Values estimated by a neural network for possibly hypothetical materials (not calculations)

Formula & Space group & System & Method & Remark & Result \\
\hline
NiCu₂(HfO₃)₂Br₂ & No. 4 & at 300 K & ML-DFT (r2SCAN) & - & isotopically pure lattice thermal conductivity 3 W/(m K) \\
ZrSiO₄ (101) with a Cd (0001) overlayer & - & - & ML-r2SCAN+rVV10 & this method failed a lab check & work of separation 0.8 J/m² \\
crystalline W₃Al/HfO₂ & - & - & ML-DFT (r2SCAN) & a learned potential made the glass; this method failed a lab check & effective work function 3.9 eV \\
La₂Pt₂O₇ & No. 227 & - & ML-DFT (r2SCAN) & - & shear modulus 77 GPa \\
LiTiMnCrIn₂F₁₁ & No. 2 & - & ML-r2SCAN+U & - & hole mass 9 m_e \\
Sr₆Ta₃Cr₂S₄N₈ & No. 2 & - & ML-DFT (r2SCAN) & - & energy of formation -1.5 eV per atom \\
Al in Pd at 600 K & - & - & ML-DFT (r2SCAN) & - & free energy of segregation to grain boundaries -0.2 eV \\
Pu2Ni2Sn & P4/mbm & neutral Ni vacancy, Ni-rich & ML-DFT (r2SCAN) & - & defect formation energy 0.9 eV \\
BaRaCaCu2O5 & P21/m & - & ML-HSE06, on the structure from r2SCAN+U & - & electronic permittivity 4.5 \\
monolayer ZrS3 on NbC(100) & - & - & ML-r2SCAN+rVV10 with HSE06 band edges & this method failed a lab check & electron barrier 0.0 eV \\
BaCrF₆ & No. 12 & - & ML-GW (G0W0@r2SCAN) & - & predicted band gap 3.4 eV \\
Zn3(PO4)2·4H2O & P-1 & - & ML-hybrid DFT (HSE06) & - & predicted band gap 6.0 eV \\
As₄P₇ & No. 15 & - & ML-DFT (r2SCAN) & - & bulk modulus 17 GPa \\
Li2BeSnTe4 & I-42m & Li vacancy, in the growth that favours it most & ML-r2SCAN+rVV10 with HSE06 band edges & further charges may be stable & formation energy with Fermi level in mid gap 0.6 eV \\
amorphous Sr₁₈.₄Hf₁₇.₂Mg₃.₇Al₁.₆O₅₉ & - & - & ML-DFT (r2SCAN) & a learned potential made the glass & static dielectric constant 14 \\
amorphous In₁₆.₈W₁₁.₆Zn₅.₈O₆₅.₈ & - & - & ML-r2SCAN+rVV10 & a learned potential made the glass & density 6.7 g/cm³ \\
amorphous yttrium-arsenic-selenium (33 at.% Y, 21 at.% As and 46 at.% Se) & - & - & ML-r2SCAN with HSE06's shift & a learned potential made the glass; this method failed a lab check & predicted Tauc gap 2.0 eV \\
titanium digermanide (TiGe₂) & No. 191 & (112̄2) surface plane & ML-r2SCAN+rVV10 & - & surface energy 1.2 J/m² \\
(112) AgZn₂GaS₄ surface & No. 8 & - & ML-DFT (r2SCAN) & - & ionization potential 6.0 eV \\
UVO₂(OH)₂ & No. 14 & - & ML-r2SCAN+rVV10 & - & predicted band gap 0.5 eV \\
Mo₂GaC (0001)/AgLaOS (001) interface & - & - & ML-r2SCAN+rVV10 with HSE06 band edges & this method failed a lab check & electron barrier 0.9 eV \\
Zr₃Cu₂Zn₂As₄ & No. 164 & - & ML-DFT (r2SCAN) & without LO-TO splitting & top optical phonon 249 cm⁻¹ \\
monolayer BiOBr on 1T-TaS2 & - & - & ML-r2SCAN+rVV10 with HSE06 band edges & this method failed a lab check & electron barrier 0.4 eV \\
La₆Y₉Mn₁₀Co₂Ir₃ & No. 156 & - & ML-DFT (r2SCAN) & - & energy of formation -0.2 eV per atom \\
NbAs (103)/Ba₃V₂O₈ (011̄5), lattice match 3 & - & - & ML-r2SCAN+rVV10 & this method failed a lab check & work of separation 0.9 J/m² \\
(112̄0) Ga₃Hg₄AsSe₆S surface & No. 160 & from the bulk band edges & ML-hybrid DFT (HSE06) & - & ionization potential 5.8 eV \\
monolayer PbI2 on Mo(110) & - & - & ML-r2SCAN+rVV10 with HSE06 band edges & this method failed a lab check & electron barrier 1.0 eV \\
Ca₁₈Y₄Sc₆V₁₂O₅ & No. 1 & O hopping between interstitial positions, path: the easiest & ML-r2SCAN on a learned potential's paths & - & migration barrier 1.4 eV \\
Cr2TcAsO6 & P1 & - & ML-hybrid DFT (HSE06) & - & predicted band gap 1.8 eV \\
(112) Sc₅CoNi₄ surface & No. 123 & - & ML-DFT (r2SCAN) & - & adsorption energy of CH3 by r2SCAN -0.2 eV \\
amorphous Si₃₀Mg₉.₅O₄₃N₁₇.₆ & - & - & ML-hybrid DFT (HSE06) & a learned potential made the glass & predicted gap with tail states 4.5 eV \\
amorphous Si₁₅.₃Al₈.₅Ta₇.₂Y₃.₁O₆₅.₉ & - & - & ML-DFT (r2SCAN) & a learned potential made the glass & formation energy -3.0 eV/atom \\